Machine-learning estimates, not calculations

Crystal; Symmetry; System; Method; Remark; Result
monoclinic HfO2; P21/c; yttrium–copper defect pair (Y_Hf–Cu_Hf); ML-estimated HSE06; shallow levels aren't counted; ε(0/1+) − E_v 0.42 eV
wurtzite GaN; P63mc; nickel–copper defect pair (Ni_i–Cu_Ga); ML-predicted HSE06; shallow levels aren't counted; ε(1-/0) − E_v 1.95 eV
low quartz (O2Si); -; fluorine–vacancy defect pair (F_i–V_Si); ML-HSE06; shallow levels aren't counted; ε(1-/0) − E_v 2.59 eV
TeZn; F-43m; vacancy–nickel defect pair (V_Te–Ni_Zn); estimated HSE06; -; binding energy (energy cost of separating the pair) for (Ni_Zn–V_Te)²⁺ formed from Ni_Zn⁰ + V_Te²⁺ 0.29 eV
diamond cubic Si; Fd-3m; Ag on Si's site next to interstitial C; ML-estimated HSE06; -; binding energy (energy cost of separating the pair) for (Ag_Si–C_i)¹⁻ formed from Ag_Si¹⁻ + C_i⁰ 1.6 eV
wurtzite AlN; -; hydrogen–tungsten defect pair (H_i–W_Al); ML-HSE06; shallow levels aren't counted; ε(1-/0) − E_v 4.56 eV
alpha-Al2O3; R-3c; Hf on Al's site next to Y on Al's site; surrogate HSE06; -; binding energy (energy cost of separating the pair) for (Hf_Al–Y_Al)¹⁻ formed from Hf_Al¹⁻ + Y_Al⁰ 0.87 eV
Ga2O3; C2/m; Zn migration by the interstitial mechanism, β-phase, charge 0; ML-predicted HSE06; -; migration barrier 0.47 eV
CaF2; Fm-3m; Ga on F's site next to interstitial N; ML-predicted HSE06; -; binding energy (energy cost of separating the pair) for (Ga_F–N_i)¹⁻ formed from Ga_F⁰ + N_i¹⁻ 1.29 eV
rutile GeO2; P42/mnm; Al on Ge's site next to Si on Ge's site; ML-HSE06; -; binding energy (energy cost of separating the pair) for (Al_Ge–Si_Ge)¹⁻ formed from Al_Ge¹⁻ + Si_Ge⁰ 0 eV
ZnS; F-43m; Hf migration by the vacancy mechanism, zinc-blende, on Zn's site, paired with a vacancy of Zn, charge 0; ML-predicted HSE06; -; migration barrier 1.69 eV
In2O3; Ia-3; titanium hopping between interstitial positions, bixbyite, q = +3; ML-estimated r²SCAN; -; migration barrier 1.42 eV
cubic Y2O3; Ia-3; Zn on Y's site next to Zn on Y's site; ML-predicted HSE06; shallow levels aren't counted; ε(4-/2-) − E_v 5.53 eV
La2O3; P-3m1; zirconium hopping between interstitial positions, hexagonal, q = +4; ML-predicted r²SCAN; -; migration barrier 1.7 eV
rutile O2Ti; P42/mnm; copper–aluminum defect pair (Cu_i–Al_Ti); ML-HSE06; -; binding energy (energy cost of separating the pair) for (Al_Ti–Cu_i)⁰ formed from Al_Ti¹⁻ + Cu_i¹⁺ 0.26 eV
FOY; R-3m; beryllium hopping between interstitial positions, rhombohedral, q = +2; surrogate r²SCAN; -; migration barrier 1.11 eV